Machine-learning estimates, not calculations

Q: What does surrogate r2SCAN+rVV10 give for tetragonal MnPd (101) grown on tetragonal KAgO (101) (remark: this method failed a lab check: work of separation)?
A: The work of separation is 1.2 J/m².

Q: What does surrogate r2SCAN+rVV10 give for CsCl-type YAg (110) grown on hexagonal CdSe (112̄0) (remark: this method failed a lab check: work of separation)?
A: The work of separation is 1.7 J/m².

Task: estimate the surrogate r2SCAN+rVV10 result for D019 Ti₃Al (101̄0) grown on tetragonal YSi₂ (103).
Answer: work of separation 3.1 J/m²

Q: What does surrogate r2SCAN+rVV10 give for hexagonal AlN (101̄0) grown on orthorhombic BaBr₂ (001)?
A: The work of separation is 0.7 J/m².

Task: estimate the surrogate r2SCAN+rVV10 result for R-3 Ba2BiSbO6(10-11) on P63/mmc MoTe2(0001).
Answer: work of separation 0.3 J/m²

Task: estimate the surrogate r2SCAN+rVV10 result for hexagonal WN (101̄0) grown on hexagonal TaB₂ (101̄1).
Answer: work of separation 1.8 J/m²

Q: What does surrogate r2SCAN+rVV10 give for cubic Ge (111) grown on trigonal SrSb₂O₆ (112̄0)?
A: The work of separation is 1.6 J/m².

Task: estimate the surrogate r2SCAN+rVV10 result for orthorhombic Ru₅Si₃ (110) grown on tetragonal BAsO₄ (100) (remark: this method failed a lab check: work of separation).
Answer: work of separation 1.2 J/m²